Q: What does ML-HSE06 give for orthorhombic CsEr$_2$Cu$_3$S$_5$ (space group Cmcm, no. 63) (remark: 4f levels left out)?
A: The predicted band-gap energy is 2.44 eV.